Rough figures, taken from calculations and perturbed at random

compound	system	method	+1/0 level, VBM-referenced [eV]
monoclinic HfO2	Zr on the Hf sublattice as a nearest neighbour of the Lu-on-Hf substitution	approximate HSE06	0.7